Estimates, from a fitted model

For each compound: ML-estimated thermal conductivity λ [W/(m K)]; ML-estimated Debye temperature [K]; ML-estimated highest Γ-point phonon frequency [cm⁻¹]; ML-estimated melting temperature T_m [K]; ML-estimated bulk modulus B [GPa]
AuP$_{2}$ 2.69 284 485 1115 94
Na$_{3}$Li$_{2}$GaSe$_{2}$S$_{2}$ 1.55 298 418 1117 33.9
Cu$_{0.544}$Ta$_{0.136}$Ag$_{0.3}$InTe$_{2}$ 1.26 169 204 981 32.8